formula  symmetry  theory  imaginary part of the interband dielectric function at 0.75 eV
YRu4Si2  No. 136  ML-r2SCAN  45.6
Y3NbGe6  Cmmm  ML-r2SCAN  42.8
Sr2Sc2Pt3  No. 166  ML-r2SCAN  36.6
Mg4Cu2Mn3  No. 12  ML-r2SCAN  56
TiNiIrIn  F-43m  ML-r2SCAN  49.0
MgHfZn17  No. 160  ML-r2SCAN  81
Y4Ti3MnCuSi8Au3  No. 44  ML-r2SCAN  35.9
Mg2HfMo9  P4/mmm  ML-r2SCAN  71